# Neural-network predictions for possibly hypothetical materials

Compound; Symmetry; Theory; Spin polarisation of current [%]
AlCr2Se4; P3m1; ML-r2SCAN+rVV10; 96